C15H18O4S in P-1
functional: ML-r2SCAN+rVV10
hole mass: 11.1 m_e

RaAu2SiTe3S in P1, at 300 K
functional: ML-r2SCAN+rVV10
isotopically pure lattice thermal conductivity: 0.55 W/(m K)